# Properties predicted by machine learning for real and hypothetical materials (not calculations)

ML-r²SCAN+rVV10 gives AgCuSe$_3$Zr [#12] a m$_h$ of 0.58 m0.
ML-r²SCAN+rVV10 gives Al$_2$AsSr$_2$ [#36] a predicted VBM–CBM gap of 0.00 eV.
ML-r²SCAN+rVV10 gives PtSb (10$\bar{1}$0) covered by Ta$_2$Si (112) (remark: this method failed a lab check) an ideal work of separation (W$_{sep}$) of 2.73 J m-2.
ML-r²SCAN predicts that Si$_2$TiW$_3$ [#178] has a bulk modulus B$_0$ of 252 GPa.
ML-r²SCAN predicts that Au$_6$PdZn$_2$ [#136] has a predicted VBM–CBM gap of 0.00 eV.
ML-r²SCAN with hybrid band edges predicts that an a-Nb$_{0.9}$Zr$_{0.1}$Se$_{2.45}$/monolayer WSe$_2$ gate stack (remark: a learned potential made the glass; this method failed a lab check) has a conduction band discontinuity (Nb$_{0.9}$Zr$_{0.1}$Se$_{2.45}$ minus WSe$_2$) of 0.25 eV.
ML-HSEsol gives HO$_8$Rb$_3$Te$_2$ [#12] a predicted VBM–CBM gap of 4.52 eV.
ML-r²SCAN+rVV10 with HSE06 band edges gives Ca (001) bonded to SiO$_2$ (100) (rutile type) an electron barrier height of 1.64 eV.
ML-r²SCAN with HSE06 band edges gives Lu5Si3 on Si(111), with segregated Mg (remark: this method failed a lab check) an electron barrier height of 0.27 eV.
ML-r²SCAN gives As$_8$Mg$_5$Sc$_5$Te$_2$ [#6] a shear modulus of 32.4 GPa.
ML-HSE06 predicts that As$_4$B$_2$GeO$_{11}$ [#5] (remark: without LO-TO splitting) has a maximum zone-center phonon frequency (no LO-TO splitting) of 1309 1/cm.
ML-r²SCAN with HSE06 band edges gives a Ga atom occupying a Sn lattice site ($\mathrm{Ga_{Sn}}$) in kesterite Cu$_2$MgSe$_4$Sn (at the defect's most favorable μ limit) (remark: further charges may be stable) an E$_{form}$ (E$_F$ at midgap) of 0.37 eV.
ML-r²SCAN predicts that the (010) O$_{14}$SiY$_8$ surface [#26] has an ionization energy of 5.78 eV.
ML-r²SCAN predicts that a-Al$_{17}$P$_{18}$Pd$_{65}$ (remark: a learned potential made the glass) has a density of 7.81 g/cm³.
ML-r²SCAN with HSE06 band edges predicts that YIr2 on ZnO(10-10) (remark: this method failed a lab check) has an electron barrier height of -0.16 eV.
an ML model of a dielectric-dependent hybrid with spin–orbit coupling predicts that the KNbO$_3$/LaAl$_{0.5}$Y$_{0.5}$O$_3$ heterojunction, (001) orientation, at the in-plane lattice constant of BiLuO$_3$ (remark: this method failed a lab check) has a conduction-band offset (LaAl$_{0.5}$Y$_{0.5}$O$_3$ minus KNbO$_3$) of 3.49 eV.
ML-r²SCAN predicts that CoIrTaZn [#216] has a predicted VBM–CBM gap of 0.00 eV.
ML-r²SCAN gives GeO$_2$Sr [#5] (remark: without LO-TO splitting) a maximum zone-center phonon frequency (no LO-TO splitting) of 715 1/cm.
ML-HSE06 predicts that B$_3$N$_8$Nb$_3$ [#9] has a predicted VBM–CBM gap of 1.73 eV.
ML-r²SCAN gives Fe and Al on each other's sites in Fe9BeAl17 [I4mm] (charge: 0) an energy cost of swapping two nearby atoms of 0.54 eV.
ML-r²SCAN with HSE06 band edges gives a N atom occupying a S lattice site ($\mathrm{N_{S}}$) in Cu$_2$GeS$_4$Zn [#31] (remark: further charges may be stable) a (0/1-) defect level above the top of the valence band of 0.54 eV.
ML-PBEsol gives MgMnRh$_2$ [#225] a resistivity ρ at 300 K of 16.6 μΩ cm.
ML-r²SCAN gives Hf$_7$O$_{25}$P$_4$SSr$_2$ [#12] a m$_h$ of 13.6 m0.
ML-r²SCAN+rVV10 predicts that AsBe$_3$P$_4$Sb$_4$Zn$_3$ [#61] has a bulk modulus B$_0$ of 71 GPa.
ML-r²SCAN+rVV10 gives Fe$_2$O$_3$ (01$\bar{1}$2) covered by MgSiAs$_2$ (101) (remark: this method failed a lab check) an ideal work of separation (W$_{sep}$) of 1.28 J m-2.
ML-r²SCAN+rVV10 predicts that TiAl(101) on C-ended W2C(110) (ζ-Fe2N structure) (remark: this method failed a lab check) has a separation work of 3.80 J m-2.
ML-r²SCAN gives amorphous SiO$_2$/HfO$_2$ with a mixed-oxide dipole layer (50% Lu, 50% Yb) (remark: a learned potential made the glass; this method failed a lab check; the HfO2 is largely crystalline) a V$_t$ shift of -0.262 V.
ML-r²SCAN+rVV10 predicts that SbI$_3$ (10$\bar{1}$1) covered by Au (100) (remark: this method failed a lab check) has an ideal work of separation (W$_{sep}$) of 0.72 J m-2.
ML-HSE06 with spin–orbit coupling gives Zn0.1875Cd0.8125S/Al0.1875Ga0.8125P0.5Sb0.5 on Ge(001) (remark: this method failed a lab check) a valence-band offset (Zn$_{0.1875}$Cd$_{0.8125}$S minus Al$_{0.1875}$Ga$_{0.8125}$P$_{0.5}$Sb$_{0.5}$) of -1.71 eV.
ML-r²SCAN gives BaNaS$_3$Y [#63] (at 300 kelvin) a lattice thermal conductivity κ$_{pure}$ of isotopically pure material of 2.46 W m⁻¹ K⁻¹.
ML-r²SCAN+rVV10 predicts that non-crystalline In$_{0.56}$Zn$_{0.39}$Zr$_{0.05}$O$_{1.33}$ (remark: a learned potential made the glass) has a formation energy E$_f$ of -1.81 eV per atom.
an ML model of a dielectric-dependent hybrid with spin–orbit coupling gives β-Ga2O3/β-Al0.75In0.5Ga0.75O3 on β-Al1.5In0.5O3(010) (remark: this method failed a lab check) a conduction-band offset (β-Al$_{0.75}$In$_{0.5}$Ga$_{0.75}$O$_3$ minus β-Ga$_2$O$_3$) of -0.04 eV.